A fitted model's guesses for materials that may not exist.

tetragonal SrZnAl2S5 (#140) by ML-DFT-r2SCAN -> energy of formation -1.4 eV/atom
SrxCa1−xTiO3 (x = 0.5)/sodium niobate interface, strained to PbSnO3 (001) by an ML model of a dielectric-dependent hybrid with spin–orbit coupling (remark: this method failed a lab check) -> electron barrier from the first layer into the second -0.5 eV
OsHf/a-HfSiO4 interface by ML-DFT-r2SCAN (remark: a learned potential made the glass) -> unrelaxed work of separation 2.6 J/m²
a-Ge0.48Te0.18Se0.3S0.04 by ML-r2SCAN+rVV10 (remark: a learned potential made the glass) -> density 4.9 g/cm³
AlxGa1−xSb (x = 0.6875)/In0.375Ga0.625As0.125Sb0.875 interface, strained to AlAs0.1875Sb0.8125 (001) by ML-HSE06 with spin–orbit coupling (remark: this method failed a lab check) -> electron barrier from the first layer into the second -0.7 eV
a-Hf0.54Nb0.46O2.23 by ML-r2SCAN+rVV10 (remark: a learned potential made the glass) -> formation energy -3.3 eV/atom
AlxGa1−xAs (x = 0.875)/aluminum phosphide interface, strained to GaAs (001) by ML-HSE06 with spin–orbit coupling (remark: this method failed a lab check) -> electron barrier from the first layer into the second -0.5 eV
LaAlxSc1−xO3 (x = 0.25)/lead metastannate interface, strained to KTaO3 (001) by an ML model of a dielectric-dependent hybrid with spin–orbit coupling (remark: this method failed a lab check) -> hole barrier from the first layer into the second -0.5 eV
YCr7O5 (Imm2) by ML-DFT-r2SCAN -> plasma frequency 1.4 eV
Co(0001) on Mg-ended MgB2(0001) (aluminium diboride structure) by ML-r2SCAN+rVV10 (remark: this method failed a lab check) -> work of separation 3.2 J/m²
NaTaxNb1−xO3 (x = 0.25)/Ca0.5Pb0.5Hf0.25Ge0.75O3 interface, strained to PbSnO3 (001) by an ML model of a dielectric-dependent hybrid with spin–orbit coupling (remark: this method failed a lab check) -> hole barrier from the first layer into the second -0.7 eV
monoclinic SrGaTaO5 (#15), Ga-site Mg (Mg_{Ga}), at the defect's most favorable μ limit by ML-r2SCAN with HSE06 band edges (remark: further charges may be stable) -> formation energy with Fermi level in mid gap 0.5 eV
amorphous silicon zirconium oxynitride (Zr/(Si+Zr) = 0.07, N/(N+O) = 0.11) by ML-r2SCAN+rVV10 (remark: a learned potential made the glass) -> formation energy -2.7 eV/atom
hexagonal SrReH9 (#194) by ML-DFT-r2SCAN -> predicted band gap 4.2 eV
amorphous tungsten zirconium oxynitride (Zr/(W+Zr) = 0.46, N/(N+O) = 0.41) by ML-DFT-r2SCAN (remark: a learned potential made the glass) -> static dielectric constant 22
amorphous SiO2/HfO2 stack with an oxide layer whose cations are 50% barium and 50% thulium by ML-DFT-r2SCAN (remark: a learned potential made the glass; this method failed a lab check; the HfO2 is largely crystalline) -> threshold shift -0.89 V
hexagonal Hf22Sn5Sb12 (#189) by ML-DFT-r2SCAN -> energy of formation -0.5 eV/atom
triclinic BaMo3S4 (#2), paired Ba-on-Mo and Mo-on-Ba antisites, charge: 0 by ML-DFT-r2SCAN -> energy to exchange two nearby atoms 6.4 eV
Rb3Pr3P4S16 (P1) by ML-DFT-r2SCAN -> mean linear thermal expansion at 300 K 20 ppm/K
monoclinic Hg2As2O7 (#15) by ML-r2SCAN, quasi-harmonic to first order -> mean linear thermal expansion at 300 K by r2SCAN 6 10⁻⁶/K
a-As0.37Sb0.63 by ML-DFT-HSE06 (remark: a learned potential made the glass) -> predicted gap without tail states 1.3 eV
Mo3Ga contact to aluminum arsenide (110) by ML-DFT-r2SCAN -> interface energy 1.6 J/m²
dicalcium nitride–1L tungsten disulfide interface by ML-r2SCAN+rVV10 -> unrelaxed work of separation 1.4 J/m²
amorphous zirconium hafnium aluminum silicon oxynitride (Hf/(Zr+Hf+Al+Si) = 0.26, Al/(Zr+Hf+Al+Si) = 0.2, Si/(Zr+Hf+Al+Si) = 0.18, N/(N+O) = 0.4) by ML-r2SCAN+rVV10 (remark: a learned potential made the glass) -> formation energy -2.6 eV/atom
monoclinic CsCN3O6 (#14) by ML-DFT-r2SCAN -> bulk modulus 13 GPa
CsReSbCl9 (Ama2) by ML-r2SCAN+rVV10 -> energy of formation -1.2 eV/atom
orthorhombic CsZnScS3(101) (#62) by ML-r2SCAN+rVV10 -> ionization energy 4.4 eV
monoclinic CuAl5O9 (#8) by ML-DFT-r2SCAN -> energy of formation -2.8 eV/atom
monoclinic Sc2TiO5 (#8), O diffusion via vacancies, ion charge: -2, path: the easiest by ML-HSE06 on a learned potential's paths -> migration barrier 0.8 eV
a-Al0.73P0.27O1.77 by ML-r2SCAN+rVV10 (remark: a learned potential made the glass) -> Young's modulus 109 GPa
orthorhombic SrZr2Cu3O9(111) (#73) by ML-RPBE -> adsorption energy of CO by RPBE -0.8 eV
monoclinic K2Cu2ThS4 (#12) by ML-r2SCAN+rVV10 -> mean electron mass 0.8 m_e